Estimates, from a fitted model

For each compound: ML-estimated static relative permittivity; ML-estimated high-frequency dielectric constant; ML-estimated thermal conductivity κ [W/mK]; ML-estimated band gap E_g [electronvolts]; ML-estimated modulus of compression [GPa]
tetragonal Ba₂Ni(ClS)₂ [I4/mmm, #139] = 12, 4.6, 1.14, 1.8, 41
PbSn₀.₇₂Ti₀.₂₈O₃ = 260, 5.8, 1.81, 3.4, 110
Ta2CdV6O21 = 16, 4.1, 2.70, 2.4, 65
Sr4CaTa4O15 = 34, 4.0, 1.42, 4.4, 130
K₂CdN₄O₁₂ = 5.2, 2.4, 1.18, 4.3, 22
Ni₃(BiO₃)₂ = 19, 5.6, 2.86, 2.2, 110
YbCrSeO₆ = 13, 4.2, 4.20, 2.6, 130
Ho₂Be₂GeO₇ = 11, 3.4, 4.43, 6.0, 180
Li4IrRuO6 = 19, 9, 3.94, 0.35, 110
Ba₂YNbCe₀.₀₀₉₆Pr₀.₀₀₆₄O₆.₀₃₂ = 43, 4.5, 3.13, 3.8, 150
K₂CaTiV₂F₁₈ = 5.6, 2.2, 1.24, 4.0, 18
CuSi2(BO4)2 = 5.5, 2.7, 6.5, 3.8, 90
Cu₀.₉₅Li₀.₀₅Br₂ = 7.4, 5.5, 1.57, 1.7, 13
PrH₄I₃O₁₁ = 9, 3.5, 0.92, 4.1, 34
monoclinic SrTi(NbO₄)₂ [C2/m, #12] = 54, 4.8, 1.71, 3.2, 100
CsTaO3 = 130, 3.9, 3.24, 3.9, 65
Y₃Co₃Te₂O₁₃ = 13, 3.9, 2.99, 2.6, 150
Ti₀.₅₄Sn₀.₄₆PbO₃ = 782, 6.1, 2.33, 3.2, 110
AsOF3 [P21/c] = 4.4, 2.1, 1.98, 6.2, 15
Ca₂GdTaO₆ = 27, 4.2, 2.33, 4.8, 150
NaBiMoWO₈ = 26, 4.9, 1.43, 3.0, 76
monoclinic Tm₀.₈Y₀.₂TaO₄ [P2/c, #13] = 17, 4.3, 2.64, 5.0, 160
orthorhombic MnO₁.₄S₀.₆ [Pnma, #62] = 11, 4.2, 2.78, 3.6, 90
Ta₄CoTe₆O₂₃ = 20, 4.3, 1.70, 3.1, 54
Nd₂NiTeO₆ = 17, 4.6, 1.62, 2.8, 120
KGa₃H₆S₂O₁₄ = 7.4, 2.7, 2.68, 6.0, 52
ZnH₈C₂I₂Br₄O₂ = 4.8, 3.0, 0.88, 3.8, 10
Li₃ReS₅ = 8, 5.4, 2.63, 1.8, 25
MnCN = 11, 6.0, 11.4, 2.8, 100
Si₂ZnNi₂O₇ = 7.6, 3.2, 4.01, 4.6, 150
Li₄EuMo₂O₈ = 10, 3.7, 2.69, 2.1, 73
SrCa3O4 = 13, 3.4, 8.2, 6.2, 110